Compound & Symmetry & Case & Functional & Remark & Result \\
\hline
PtCoO₂(011̄2) (delafossite type)/Pb(001) interface & - & - & ML-r²SCAN+rVV10 & this method failed a lab check & work of separation 1.3 J/m² \\
CaFeTeN₆ & #163 & - & ML-r²SCAN+U & - & hole mass 4 m_e \\
ZrFeYB amorphous alloy (atomic ratio Zr:Fe:Y:B = 47:23:15:15) & - & - & ML-r2SCAN meta-GGA & a learned potential made the glass & density 6.1 g/cm³ \\
LaYSi₂ & #38 & - & ML-DFT (PBEsol) & - & shear modulus 51 GPa \\
Li₄La₂Mg₅V₄O₁₅ & #189 & - & ML-r2SCAN meta-GGA & - & formation energy -2.8 eV/atom \\
Na2MgSiS4 & I-42m & (110) surface & ML-r²SCAN+rVV10 & - & ionization energy 4.4 eV \\
InAs/AlₓGa₁₋ₓAs (x = 0.875) heterojunction, coherently strained to (001)-oriented InAs & - & - & ML-HSE06 + spin-orbit coupling & this method failed a lab check & electron barrier from the first layer into the second 0.8 eV \\
TiGe₃O₈ & #166 & - & ML-r2SCAN meta-GGA & - & shear modulus 103 GPa \\
amorphous Ge88La12 oxynitride with 40% N & - & - & ML-r2SCAN meta-GGA & a learned potential made the glass & formation energy -1.6 eV/atom \\
CsSc(SO₄)₂ (011̄1) surface & #164 & - & ML-r2SCAN meta-GGA & - & surface energy 0.4 J/m2 \\
In₀.₄₃₇₅Al₀.₁₈₇₅Ga₀.₃₇₅P/GaP₁₋ₓSbₓ (x = 0.1875) heterojunction, coherently strained to (001)-oriented GaP & - & - & ML-HSE06 + spin-orbit coupling & this method failed a lab check & electron barrier from the first layer into the second 0.1 eV \\
Pnma YF3(101) on Cmc21 Si2N2O(110), fit 2 & - & - & ML-r²SCAN+rVV10 & this method failed a lab check & work of separation 1.5 J/m² \\